Machine-learning estimates, not calculations

Crystal; Space group; Case; Functional; Result
Cu2O; Pn-3m; migration of interstitial Br, cuprite, charge +1; ML-r2SCAN; migration enthalpy 0.41 eV
Sc2O3; Ia-3; -2 state of the Se_O–V_O complex, bixbyite; ML-predicted r2SCAN; hopping barrier for long-range diffusion 3.43 eV
NiSi2; Fm-3m; Sc substituting Si and migrating via a Si vacancy, fluorite-type; ML-estimated r2SCAN; migration enthalpy 1.89 eV
ZrO2; P42/nmc; Ni(i) in the 0 charge state, tetragonal; ML-predicted r2SCAN; long-range migration barrier 1.37 eV
ZnS; F-43m; silicon hopping via vacancies, zinc-blende, on Zn's site, paired with a vacancy of Zn, charge 0; ML-estimated HSE06; hopping barrier for long-range diffusion 2.17 eV
WS2; P63/mmc; diffusing Si interstitials in charge state +2, bulk 2H; ML-estimated r2SCAN; activation energy for migration 1.32 eV
HfO2; Pca21; Co migration by the interstitial mechanism, polar orthorhombic, charge -1; ML-predicted r2SCAN; migration enthalpy 1.23 eV
SiC; F-43m; O migration by the vacancy mechanism, 3C, on Si's site, paired with a vacancy of Si, charge 0; ML-predicted r2SCAN; migration barrier 6.72 eV